ML-r2SCAN+SOC gives Rb2CdSn2S4 (Iba2) a coefficient α of the SOC-induced valence-band spin splitting of 0.1375 eV Å.

ML-r²SCAN gives Pd7Al12 (Cm) a spectral width of the indefinite-permittivity range of 0.000 eV.

ML-r²SCAN gives Zr2TaNb2W7 (P6322) an electronic density of states at the Fermi level N(E_F) of 0.585 per eV per atom.

ML-r2SCAN+U predicts that CaCdSnMoS2O12 (P21) has an elastic stiffness constant C13 of 41 GPa.

ML-r2SCAN+rVV10 gives iridium(100) (Fm-3m) deposited on Sr4As2O(001) (I4/mmm) a minimum distance across the interface d_min of 2.61 angstrom.

ML-r2SCAN+rVV10 gives Sc3Tl2Se6 (C2/m) an ε_2^inter(1.5 eV) of 1.43.

ML-r²SCAN gives a (001) slab of ScAlZnBi (Amm2) a direction-averaged surface stress (tensile positive) of 1.07 N/m.

ML-r²SCAN predicts that Sn7Si (Fm-3m) has a magnetic moment of 0.000 Bohr magnetons per atom.

ML-r2SCAN+rVV10 with HSE06 band edges predicts that a N-on-Se substitution in bismuth selenide (Bi2Se3) (C2/m) (in the growth that favours it most) (remark: further charges may be stable) has a formation energy in the +1 charge state with the Fermi level at the valence band maximum of 3.41 eV.

ML-r²SCAN predicts that La4PtAg3 (Pmm2) has a ρ × λ (worst axis) of 24.6 ×10⁻¹⁶ Ω m².

ML-r²SCAN gives Y4CNAl2 (P2/m) an abs. cross section per particle volume (small sphere in water, 400–700 nm) of 19.1 μm²/μm³.

ML-r²SCAN predicts that HfNi6Ag (P-3m1) has an ε_2^inter(0.75 eV) of 65.